ML estimates for real and hypothetical materials (not first-principles results)

[ML-HSE06 + SOC] GaAs/In₀.₃₇₅Al₀.₀₆₂₅Ga₀.₅₆₂₅P heterojunction, (001) orientation, at the in-plane lattice constant of GaP (remark: this method failed a lab check): electron barrier from the first layer into the second = 0.0 eV
[ML-HSE06 + SOC] Zn0.875Mg0.125Se/Zn0.625Cd0.3125Mg0.0625Se on GaAs(001) (remark: this method failed a lab check): electron barrier from the first layer into the second = -0.3 eV
[ML-HSE06 + SOC] In₀.₉₃₇₅Al₀.₀₆₂₅As₀.₈₇₅Sb₀.₁₂₅/In₀.₅Ga₀.₅As heterojunction, (001) orientation, at the in-plane lattice constant of GaSb (remark: this method failed a lab check): electron barrier from the first layer into the second = 0.0 eV
[ML-HSE06 + SOC] Al₀.₀₆₂₅Ga₀.₉₃₇₅As/GaP₀.₆₂₅Sb₀.₃₇₅ heterojunction, (001) orientation, at the in-plane lattice constant of In₀.₁₈₇₅Al₀.₈₁₂₅As (remark: this method failed a lab check): electron barrier from the first layer into the second = 0.4 eV
[ML-HSE06 + SOC] GaAs₀.₅₆₂₅Sb₀.₄₃₇₅/GaAs₀.₆₂₅P₀.₃₇₅ heterojunction, (110) orientation, at the in-plane lattice constant of InP (remark: this method failed a lab check): electron barrier from the first layer into the second = -0.2 eV
[ML-HSE06 + SOC] Hg₀.₄₃₇₅Cd₀.₅₆₂₅S/In₀.₅Al₀.₅As₀.₇₅P₀.₂₅ heterojunction, (110) orientation, at the in-plane lattice constant of MgS₀.₁₈₇₅Se₀.₈₁₂₅ (remark: this method failed a lab check): electron barrier from the first layer into the second = 1.0 eV
[ML-HSE06 + SOC] In0.75Ga0.25As/Al0.4375Ga0.5625Sb on GaSb(001) (remark: this method failed a lab check): electron barrier from the first layer into the second = 1.3 eV
[ML-HSE06 + SOC] Al₀.₇₅Ga₀.₂₅P/GaAs heterojunction, (001) orientation, at the in-plane lattice constant of InP (remark: this method failed a lab check): electron barrier from the first layer into the second = -0.1 eV
[ML-HSE06 + SOC] Al0.875Ga0.125P/AlAs0.25P0.75 on InP(001) (remark: this method failed a lab check): electron barrier from the first layer into the second = 0.0 eV
[ML-HSE06 + SOC] Cd₀.₃₁₂₅Mg₀.₆₈₇₅Se/AlAs₀.₂₅Sb₀.₇₅ heterojunction, (001) orientation, at the in-plane lattice constant of In₀.₈₇₅Al₀.₁₂₅As (remark: this method failed a lab check): electron barrier from the first layer into the second = 0.5 eV
[ML-HSE06 + SOC] In₀.₇₅Al₀.₂₅As₀.₉₃₇₅Sb₀.₀₆₂₅/GaAs₀.₁₈₇₅Sb₀.₈₁₂₅ heterojunction, (110) orientation, at the in-plane lattice constant of InAs (remark: this method failed a lab check): electron barrier from the first layer into the second = 0.4 eV
[ML-HSE06 + SOC] In0.625Ga0.375As/AlAs0.25Sb0.75 on InP(001) (remark: this method failed a lab check): electron barrier from the first layer into the second = 1.0 eV
[ML-HSE06 + SOC] In0.0625Al0.3125Ga0.625P/Si0.40625Ge0.59375 on In0.1875Al0.0625Ga0.75As(001) (remark: this method failed a lab check): electron barrier from the first layer into the second = -0.1 eV
[ML-HSE06 + SOC] Al₀.₉₃₇₅Ga₀.₀₆₂₅Sb/In₀.₉₃₇₅Ga₀.₀₆₂₅P heterojunction, (001) orientation, at the in-plane lattice constant of GaSb (remark: this method failed a lab check): electron barrier from the first layer into the second = -1.0 eV
[ML-HSE06 + SOC] Al₀.₄₃₇₅Ga₀.₅₆₂₅As/Si₀.₃₁₂₅Ge₀.₆₈₇₅ heterojunction, (001) orientation, at the in-plane lattice constant of Si₀.₅₆₂₅Ge₀.₄₃₇₅ (remark: this method failed a lab check): electron barrier from the first layer into the second = -0.2 eV
[ML-HSE06 + SOC] In₀.₆₈₇₅Ga₀.₃₁₂₅As/In₀.₁₈₇₅Al₀.₈₁₂₅As₀.₉₃₇₅Sb₀.₀₆₂₅ heterojunction, (001) orientation, at the in-plane lattice constant of InP (remark: this method failed a lab check): electron barrier from the first layer into the second = 0.9 eV